Surrogate-model predictions

compound, method, work of separation [J/m^2]
Pbam Ru5Si3(110) on Pm-3m ScPd3(110), ML-predicted r²SCAN+rVV10, 4.21
ScTe (10-10)/Nb2AlC (0001) interface, ML-predicted r²SCAN+rVV10, 1.59